Surrogate-model predictions for possibly hypothetical materials

amorphous Se70Ag17Zn13 oxide by ML-r2SCAN with HSE06's shift (remark: a learned potential made the glass; this method failed a lab check) → estimated optical gap E_opt from Tauc extrapolation 4.0 eV
Nb-As-Se glass (29 at.% As and 13 at.% Se, balance Nb) by ML-r2SCAN with HSE06's shift (remark: a learned potential made the glass; this method failed a lab check) → estimated optical gap E_opt from Tauc extrapolation 2.6 eV
amorphous Ge44W41Se9S6 by ML-r2SCAN with HSE06's shift (remark: a learned potential made the glass; this method failed a lab check) → estimated optical gap E_opt from Tauc extrapolation 1.9 eV
niobium aluminum oxide glass (Nb₀.₇₉Al₀.₂₁O₂.₂₉) by ML-r2SCAN with HSE06's shift (remark: a learned potential made the glass; this method failed a lab check) → estimated optical gap E_opt from Tauc extrapolation 4.2 eV
amorphous Zr41Al30Ti29 oxide by ML-r2SCAN with HSE06's shift (remark: a learned potential made the glass; this method failed a lab check) → estimated optical gap E_opt from Tauc extrapolation 4.4 eV
SiAlLaON glass (21.2 at.% Si, 15.8 at.% Al, 4.6 at.% La, 29.2 at.% O and 29.2 at.% N) by ML-r2SCAN with HSE06's shift (remark: a learned potential made the glass; this method failed a lab check) → estimated optical gap E_opt from Tauc extrapolation 4.9 eV
Se-Si-Ge glass (21 at.% Si and 10 at.% Ge, balance Se) by ML-r2SCAN with HSE06's shift (remark: a learned potential made the glass; this method failed a lab check) → estimated optical gap E_opt from Tauc extrapolation 1.9 eV
B-Te-H glass (22 at.% Te and 19 at.% H, balance B) by ML-r2SCAN with HSE06's shift (remark: a learned potential made the glass; this method failed a lab check) → estimated optical gap E_opt from Tauc extrapolation 2.2 eV
silicon magnesium potassium oxide glass (Mg/(Si+Mg+K) = 0.37, K/(Si+Mg+K) = 0.05) by ML-r2SCAN with HSE06's shift (remark: a learned potential made the glass; this method failed a lab check) → estimated optical gap E_opt from Tauc extrapolation 6.0 eV
amorphous As7Te64Ge29 by ML-r2SCAN with HSE06's shift (remark: a learned potential made the glass; this method failed a lab check) → estimated optical gap E_opt from Tauc extrapolation 0.5 eV
hafnium scandium zirconium silicon oxide glass (Sc/(Hf+Sc+Zr+Si) = 0.2, Zr/(Hf+Sc+Zr+Si) = 0.19, Si/(Hf+Sc+Zr+Si) = 0.09) by ML-r2SCAN with HSE06's shift (remark: a learned potential made the glass; this method failed a lab check) → estimated optical gap E_opt from Tauc extrapolation 5.4 eV
amorphous Ge29As8Te63 by ML-r2SCAN with HSE06's shift (remark: a learned potential made the glass; this method failed a lab check) → estimated optical gap E_opt from Tauc extrapolation 0.5 eV